Estimates, from a fitted model

# ML-estimated Debye temperature [K]; ML-estimated bulk modulus [GPa]; ML-estimated volume per atom [Å^3]
strontium copper zinc germanide SrCu₀.₉₂Zn₀.₀₈Ge, 279 57 23.3
manganese boride MnB₆, 1155 230 7.26
LaGeP, 333 80 23.4
LaP₁₂Pd₄, 405 120 17.08
cesium thallium zirconium telluride CsTlZrTe₃, 125 19 37.2
Zn2SiS4, 340 60 20.4
molybdenum arsenide Mo₃As₇, 411 150 17.06
Al5Ca, 400 63 20.6
intermetallic VCo₄, 476 190 11.28
intermetallic ZrAu₂Ag₄, 216 130 17.46
LuB₂Rh₃ (P6/mmm), 476 240 12.76
europium vanadium antimonide Eu₄VSb₂, 181 37 31.9
mercury vanadium sulfide HgVS₂, 213 57 19.22
Nb1.06Mn1.94, 417 170 13.70
samarium gold silicide SmAuSi (P6/mmm), 279 100 20.8
PrOs₂.₅₆Si₀.₄₄C, 300 220 15.32
tin hydride SnH, 209 22 20.6
Ir0.99Al0.01, 414 360 14.10
Si₆Be₃Ga₂O₁₈, 732 170 11.71
intermetallic YGa₁.₆₈Al₀.₃₂, 343 75 20.9
magnesium mercury cadmium sulfide Mg₀.₀₆Hg₀.₉₄CdS₂, 183 57 25.0
Sr₃Si₉B₃₆O, 916 150 10.47
BaSi₂PbS₆, 234 36 24.0
NbSeTi, 328 80 17.69